Estimates for ideal, clean interfaces

## IrSi (101) on ZrGe2 (021)
surrogate r²SCAN+rVV10 results
W_sep: 2.16 J/m^2